Exercise 4. Use the fact that the ML-estimated high-frequency dielectric constant of Na0.75Tl0.25Cl is 2.85.
Exercise 4. Use the fact that the ML-estimated temperature of fusion of CuIrO3 is 1420 K.